Pnma Co2Si(001) on Pnma TaVO5(100) by ML-r2SCAN+rVV10 (remark: this method failed a lab check) => interface separation energy 1.04 J m⁻²
ScPt3(100) (Pm-3m)/TmIn3(100) (Pm-3m) interface by ML-r2SCAN+rVV10 (remark: this method failed a lab check) => interface separation energy 4.02 J m⁻²